Estimates for ideal, clean interfaces

compound & functional & remark & ideal work of separation (W$_{sep}$) [J/m2] \\
\hline
orthorhombic NiGe (101)/tetragonal Ta$_2$Ni (110) stack & surrogate r²SCAN+rVV10 & - & 4.38 \\
monoclinic TiO (20$\bar{1}$)/orthorhombic TaNi$_3$ (010) stack & surrogate r²SCAN+rVV10 & - & 3.4 \\
monoclinic Cu$_6$Sn$_5$ (100)/perovskite Ti$_3$AlN (110) stack & surrogate r²SCAN+rVV10 & - & 3.43 \\
tetragonal AuI (001)/orthorhombic ThSe$_2$ (100) stack & surrogate r²SCAN+rVV10 & - & 0.18 \\
Fd-3m TiW(111) [bcc (111)] on P-31m Ta2N(0001) & surrogate r²SCAN+rVV10 & - & 5.14 \\
face-centered cubic Ag (111)/orthorhombic Ag$_2$BaSnS$_4$ (001) stack & surrogate r²SCAN+rVV10 & this method failed a lab check: work of separation & 0.74 \\
Fd-3m SrPd2(111) on P63/mmc La(0001) & surrogate r²SCAN+rVV10 & - & 2.25 \\
tetragonal ZrAl$_3$ (001)/CaF2-type NiSi$_2$ (111) stack & surrogate r²SCAN+rVV10 & - & 2.45 \\
hexagonal MoC (11$\bar{2}$0)/AlB2-type ThNi$_2$ (0001) stack & surrogate r²SCAN+rVV10 & - & 4.28 \\
orthorhombic FeB (110)/tetragonal Mo$_2$N (001) stack & surrogate r²SCAN+rVV10 & - & 3.49 \\
hexagonal AlB$_2$ (10$\bar{1}$1)/monoclinic VS$_4$ (11$\bar{1}$) stack & surrogate r²SCAN+rVV10 & this method failed a lab check: work of separation & 1.76 \\
P42/mcm AgTaF6(001) on Fm-3m KCl(100) & surrogate r²SCAN+rVV10 & - & 0.54 \\
Pm-3m VRh3(100) on R-3m KLaS2(10-14) & surrogate r²SCAN+rVV10 & this method failed a lab check: work of separation & 1.61 \\
orthorhombic CrB (111)/orthorhombic NiSi (001) stack & surrogate r²SCAN+rVV10 & - & 3.67 \\
C-type Tm$_2$O$_3$ (110)/cubic perovskite SrMnO$_3$ (110) stack & surrogate r²SCAN+rVV10 & - & 1.47 \\
tetragonal RuIn$_3$ (001)/cubic KCl (100) stack & surrogate r²SCAN+rVV10 & - & 0.3 \\
P63/mmc Mg(0001) on P63/mmc InSe(0001) & surrogate r²SCAN+rVV10 & this method failed a lab check: work of separation & 0.29 \\
face-centered cubic Pd (100)/orthorhombic TiSi (210) stack & surrogate r²SCAN+rVV10 & - & 4.18 \\
cubic Laves phase LuIr$_2$ (110)/tetragonal FeGa$_3$ (101) stack & surrogate r²SCAN+rVV10 & this method failed a lab check: work of separation & 3.88 \\
cubic RuAl (110)/hexagonal YSF (0001) stack & surrogate r²SCAN+rVV10 & this method failed a lab check: work of separation & 0.64 \\
hexagonal BN (0001)/rhombohedral RbHoO$_2$ (0001) stack & surrogate r²SCAN+rVV10 & - & 0.2 \\
cubic ZnTe (100)/half-Heusler YNiSb (100) stack & surrogate r²SCAN+rVV10 & - & 1.42 \\
tetragonal Ga$_2$Te$_5$ (100)/rhombohedral Cs$_2$O (0001) stack & surrogate r²SCAN+rVV10 & - & 0.38 \\
cubic Si (100)/monoclinic La$_2$Si$_2$O$_7$ (011) stack & surrogate r²SCAN+rVV10 & - & 1.13 \\